Estimated by a model fitted to DFT

surrogate hybrid DFT (HSE06) run on ZnGaInO4 (space group No. 10), (Zn_i–Na_In) defect complex, an ordered alloy (remark: shallow levels aren't counted) finished: transition level above valence band (+1/0) = 1.1 eV
ML-hybrid DFT (HSE06) run on 3C-SiC (space group F-43m), B on C's site next to Sn on Si's site finished: binding energy (positive if they attract) (B_C(0) + Sn_Si(0) → B_C–Sn_Si(0)) = 0.45 eV
surrogate DFT (r2SCAN) run on zinc-blende GaAs, vacancy-assisted diffusion of substitutional cadmium on gallium sites, charge state -4 finished: migration barrier = 2.06 eV
ML-predicted DFT (r2SCAN) run on wurtzite ZnO, vacancy-assisted diffusion of substitutional barium on zinc sites, charge state -2 finished: migration barrier = 1.62 eV
ML-hybrid DFT (HSE06) run on bixbyite In2O3 (space group No. 206), (Li_i–W_In) defect complex finished: binding energy (positive if they attract) (W_In(+3) + Li_i(+1) + e⁻ → W_In–Li_i(+3)) = -0.66 eV
ML-estimated DFT (r2SCAN) run on zinc-blende ZnS, platinum hopping between interstitial positions, charge state +2 finished: migration barrier = 1.02 eV
surrogate hybrid DFT (HSE06) run on beta-Si3N4, (Sr_Si–Al_Si) defect complex finished: binding energy (positive if they attract) (Al_Si(0) + Sr_Si(+1) → Al_Si–Sr_Si(+1)) = 0.9 eV
ML-predicted hybrid DFT (HSE06) run on monoclinic ZrO2 (space group No. 14), (Cu_i–Be_Zr) defect complex finished: binding energy (positive if they attract) (Be_Zr(-1) + Cu_i(+2) → Be_Zr–Cu_i(+1)) = 2.16 eV
ML-estimated hybrid DFT (HSE06) run on zinc-blende Si0.5Ge0.5, (Co_i–Lu_Ge) defect complex, an ordered alloy finished: binding energy (positive if they attract) (Lu_Ge(0) + Co_i(+1) → Lu_Ge–Co_i(+1)) = 0.57 eV
ML-predicted DFT (r2SCAN) run on Al2O3 (space group C2/m), Mn migration by the vacancy mechanism, θ-phase, on Al's site, paired with a vacancy of Al, charge +1 finished: migration barrier = 3.11 eV
surrogate hybrid DFT (HSE06) run on alpha-quartz SiO2 (space group P3221), As on Si's site next to Ca on Si's site (remark: shallow levels aren't counted) finished: transition level above valence band (0/-1) = 2.26 eV
surrogate hybrid DFT (HSE06) run on ordered Hf0.5Zr0.5O2 (space group No. 7), (V_O–Be_Hf) defect complex, an ordered alloy (remark: shallow levels aren't counted) finished: transition level above valence band (-1/-2) = 4.66 eV